# Surrogate-model predictions for real and hypothetical materials (not calculations)

At the ML-r2SCAN level, V4SbO8 (space group F-43m) shows a DFT+SOC formation energy of -2.27 eV per atom.
At the ML-r2SCAN level, Hf2Rh4Cu3 (space group C2/m) shows a DFT+SOC formation energy of -0.50 eV per atom.